Estimated by a model fitted to DFT

| crystal | space group | system | method | remark | result |
|---|---|---|---|---|---|
| HfO2 | Pca21 | Re_Hf substitutional defect in the first coordination shell of W on the Hf sublattice | estimated HSE06 | shallow levels aren't counted | transition level above valence band (-3/-5) 5.38 eV |
| 4H-SiC | - | Na occupying one Si site paired with Be at an interstitial site at nearest-neighbour distance | ML-estimated HSE06 | - | complex binding energy, Na_Si(-3) + Be_i(+2) → Na_Si–Be_i(-1) 4.25 eV |